Learned estimates of DFT results for possibly hypothetical materials.

crystal, symmetry, theory, sum of infrared (IR) band intensities [km/mol]
PtGaF₅, "C2/c, No. 15", ML-r2SCAN+U and HSE06, 1872
AlAsF6, R-3, ML-r2SCAN, 3834